Machine-learning estimates, not calculations

With estimated HSE06, we obtain for N at a C site paired with Sb replacing a Si atom in 4H-SiC (remark: shallow levels aren't counted) a +2/+1 charge-state transition energy above the VBM of 2.16 eV.

Calculations on a nearest-neighbor pair of N replacing an O atom and Ca in place of one Hf atom in polar orthorhombic HfO2 with estimated HSE06 (remark: shallow levels aren't counted) yield a ε(+3/+2) − E_V of 1.48 eV.